Surrogate-model predictions

| Crystal | Symmetry | Case | Functional | Remark | Result |
|---|---|---|---|---|---|
| BiPb deposited on SiO2 | - | - | ML-r²SCAN | a learned potential made the glass; this method failed a lab check | Φ_m,eff 3.94 eV |
| amorphous Sb22Te73Se5 | - | - | ML-HSE06 | a learned potential made the glass | estimated bandgap without tail states 1.10 eV |
| amorphous SiO2/HfO2 with an oxide layer of 50% Sn and 50% In | - | - | ML-r²SCAN | a learned potential made the glass; this method failed a lab check; the HfO2 is largely crystalline | ΔVt -0.082 V |
| (Sn,Ce)O_x-inserted amorphous SiO2/HfO2 (inserted cations: 75% Sn, 25% Ce) | - | - | ML-r²SCAN | a learned potential made the glass; this method failed a lab check; the HfO2 is largely crystalline | ΔVt -0.168 V |
| Si0.625Ge0.25Sn0.125/SiGe (Ge fraction 0.15625) heterojunction grown on Si(001) | - | - | ML-HSE06 with spin–orbit coupling | this method failed a lab check | valence band offset of Si0.625Ge0.25Sn0.125 with respect to Si0.84375Ge0.15625 0.54 eV |
| TlBiTe2(0001) [R-3m] covered by BP(110) [F-43m] | - | - | ML-r2SCAN+rVV10 | this method failed a lab check | W_sep 0.35 J/m² |
| Cu4Ge2Zr | P4_2/mnm | (Cu_Ge + Ge_Cu) defect complex, charge: 0 | ML-r²SCAN | - | antisite pair formation energy (nearby sites) 1.14 eV |
| MnRu2Ti3 | P4/mmm | - | ML-r²SCAN | - | plasma frequency 3.87 eV |
| As2Ca9Se6(130) | Cmcm | - | ML-r²SCAN | - | ionisation energy 3.77 eV |
| amorphous lutetium germanium oxynitride (Ge/(Lu+Ge) = 0.08, N/(N+O) = 0.7) | - | - | ML-r²SCAN | a learned potential made the glass | static relative permittivity 18.8 |
| Si(110) [Fd-3m] covered by InGaSb2(001) [P-4m2] [zincblende (100)] | - | - | ML-r2SCAN+rVV10 with HSE06 band edges | - | valence band offset of InGaSb2 with respect to Si 0.47 eV |
| BiRhCoO6 | P312 | - | ML-r²SCAN | - | plasma frequency 1.41 eV |
| AsN4Sc3 | R3m | - | ML-HSE06 with spin-orbit coupling where it matters, averaged at 300 K, over all directions | - | direction-averaged hole mass from HSE06 0.62 m_0 |
| Cd2Se3Zn | Cc | - | ML-r2SCAN and r2SCAN+rVV10 | - | total (electronic + ionic) dielectric constant 9.8 |
| orthorhombic O6Ta2Zn(001) | - | - | ML-r²SCAN | - | γ_surf 1.21 J/m² |
| As2S | C2 | - | ML-r2SCAN+rVV10 | - | hole effective mass m_p* 0.60 m_0 |
| Al0.0625Ga0.9375As0.4375Sb0.5625/Al0.625Ga0.375As0.5625Sb0.4375 heterojunction grown on InP(001) | - | - | ML-HSE06 with spin–orbit coupling | this method failed a lab check | valence band offset of Al0.0625Ga0.9375As0.4375Sb0.5625 with respect to Al0.625Ga0.375As0.5625Sb0.4375 0.36 eV |
| Si2Tl | Cmcm | (Si_Tl + Tl_Si) defect complex, charge: 0 | ML-r²SCAN | - | antisite pair formation energy (nearby sites) 1.67 eV |
| Al2Ga2GeO8 | C2/m | - | ML-r²SCAN | - | electron effective mass 0.35 m_0 |
| GaH4KO8Ti2 | P6_3/mmc | - | ML-r²SCAN | - | hole effective mass m_p* 2.87 m_0 |
| a-In0.88Sn0.07Ti0.05O1.56 | - | - | ML-r²SCAN | a learned potential made the glass | static relative permittivity 16.6 |
| InS | Pnnm | lithium substituting for indium | an ML model of the study of a defect (r2SCAN, against HSE06's band edges) | further charges may be stable | defect formation energy at mid-gap under the most favorable growth conditions 2.12 eV |
| amorphous Si92Mg8 oxynitride with 30% N | - | - | ML-r2SCAN with HSE06's shift | a learned potential made the glass; this method failed a lab check | estimated optical gap E_opt from Tauc extrapolation 5.52 eV |
| a-Ga0.18Ge0.21Te0.61 | - | - | ML-r2SCAN+D3 | a learned potential made the glass | formation energy -0.09 eV/atom |
| amorphous Hf30As15Se55 | - | - | ML-r2SCAN+rVV10 | a learned potential made the glass | formation energy -1.15 eV/atom |
| a-Ga0.08S0.92 | - | - | ML-r2SCAN+rVV10 | a learned potential made the glass | mass density ρ_m 2.19 g/cm³ |
| Bi2Cl7Se2 | P4/n | - | ML-r2SCAN+rVV10 | - | electron effective mass 10.5 m_0 |
| CoIr3Si2 | Pmc21 | - | ML-r²SCAN | - | shear modulus 98 GPa |
| Al2HgNb2Si2Zn2 | Pmm2 | - | ML-r²SCAN | - | plasma frequency 3.42 eV |
| HfNiO6Te | P-3m1 | - | ML-r2SCAN+U | - | formation enthalpy -2.01 eV/atom |
| CoFeMnZn | F-43m | - | ML-r²SCAN | - | estimated band gap E_g 0.00 eV |
| KFeCl2F | P4/mmm | - | ML-r2SCAN+rVV10 and HSE06 | - | optical permittivity ε_opt 2.79 |